Surrogate-model predictions

The nearest-neighbour pair of the Si-on-Hf substitution and As substituting for O in monoclinic HfO2 (P21/c) was studied in ML-predicted HSE06, where its binding energy for As_O(-1) + Si_Hf(0) → As_O–Si_Hf(-1) equals 1.86 eV. Within estimated HSE06, a Be_Si substitution paired with a N_i interstitial in 4H-SiC is found to have a binding energy of the complex formed via Be_Si(0) + N_i(+2) → Be_Si–N_i(+2) of 3.29 eV.